{"formula": "GdNi2B2", "sg": "C2/c", "xc": "ML-r2SCAN meta-GGA", "spectral reflectance R(λ) at 450 nm [%]": 45.4}
{"formula": "La7Y2SnAs2S7", "sg": "C2/m", "xc": "ML-r2SCAN meta-GGA", "spectral reflectance R(λ) at 450 nm [%]": 24.2}
{"formula": "Pd2ZnSi", "sg": "Cmcm", "xc": "ML-r2SCAN meta-GGA", "spectral reflectance R(λ) at 450 nm [%]": 49.8}
{"formula": "HfZr4Ta6NbSi9", "sg": "I4/mmm", "xc": "ML-r2SCAN meta-GGA", "spectral reflectance R(λ) at 450 nm [%]": 47.6}
{"formula": "YMg5Ni2", "sg": "Immm", "xc": "ML-r2SCAN meta-GGA", "spectral reflectance R(λ) at 450 nm [%]": 66.5}
{"formula": "MgPdCuAl", "sg": "F-43m", "xc": "ML-r2SCAN meta-GGA", "spectral reflectance R(λ) at 450 nm [%]": 38.6}
{"formula": "Ca4Mg3Al", "sg": "P4/mmm", "xc": "ML-r2SCAN meta-GGA", "spectral reflectance R(λ) at 450 nm [%]": 59.7}
{"formula": "Ba2La6Fe9Co3Si20", "sg": "P-3m1", "xc": "ML-r2SCAN meta-GGA", "spectral reflectance R(λ) at 450 nm [%]": 45.0}
{"formula": "Sr2MgPd3Si4", "sg": "P3m1", "xc": "ML-r2SCAN meta-GGA", "spectral reflectance R(λ) at 450 nm [%]": 35.6}
{"formula": "BaRhY", "sg": "P2_1/c", "xc": "ML-r2SCAN meta-GGA", "spectral reflectance R(λ) at 450 nm [%]": 45.6}
{"formula": "NbCoCr", "sg": "Imma", "xc": "ML-r2SCAN meta-GGA", "spectral reflectance R(λ) at 450 nm [%]": 59.3}
{"formula": "La3ScZn8Ni2Ir2", "sg": "P2_1/m", "xc": "ML-r2SCAN meta-GGA", "spectral reflectance R(λ) at 450 nm [%]": 53.8}
{"formula": "Y4Sc6Ga7Ir5Rh7", "sg": "P4/mmm", "xc": "ML-r2SCAN meta-GGA", "spectral reflectance R(λ) at 450 nm [%]": 46.8}
{"formula": "CaAl2Ru", "sg": "P4/mmm", "xc": "ML-r2SCAN meta-GGA", "spectral reflectance R(λ) at 450 nm [%]": 43.6}
{"formula": "Ca3IrIn", "sg": "Fmmm", "xc": "ML-r2SCAN meta-GGA", "spectral reflectance R(λ) at 450 nm [%]": 46.2}
{"formula": "Sc2Pt5AlSi2", "sg": "P4/mbm", "xc": "ML-r2SCAN meta-GGA", "spectral reflectance R(λ) at 450 nm [%]": 45.4}
{"formula": "MgZnGa2Ag2", "sg": "P2_1", "xc": "ML-r2SCAN meta-GGA", "spectral reflectance R(λ) at 450 nm [%]": 74.5}
{"formula": "CaPt4Ge", "sg": "F-43m", "xc": "ML-r2SCAN meta-GGA", "spectral reflectance R(λ) at 450 nm [%]": 59.6}
{"formula": "Ba2Au6ZnAl", "sg": "R-3m", "xc": "ML-r2SCAN meta-GGA", "spectral reflectance R(λ) at 450 nm [%]": 53.7}
{"formula": "Zr2In", "sg": "P63/mmc", "xc": "ML-r2SCAN meta-GGA", "spectral reflectance R(λ) at 450 nm [%]": 50.1}
{"formula": "Ba4RhGe3", "sg": "Pmm2", "xc": "ML-r2SCAN meta-GGA", "spectral reflectance R(λ) at 450 nm [%]": 41.9}
{"formula": "Zr6RuRh", "sg": "I4/mmm", "xc": "ML-r2SCAN meta-GGA", "spectral reflectance R(λ) at 450 nm [%]": 54.0}
{"formula": "LaCa2O4", "sg": "Cmcm", "xc": "ML-r2SCAN meta-GGA", "spectral reflectance R(λ) at 450 nm [%]": 5.1}
{"formula": "SrIrAgGe2", "sg": "P4/nmm", "xc": "ML-r2SCAN meta-GGA", "spectral reflectance R(λ) at 450 nm [%]": 42.0}